Surrogate-model predictions

When W on Hf's site next to interstitial Ni in HfO2 (Pca21) is calculated with ML-predicted HSE06, the binding energy (positive if they attract) (W_Hf(-3) + Ni_i(-1) → W_Hf–Ni_i(-4)) is 1.23 eV.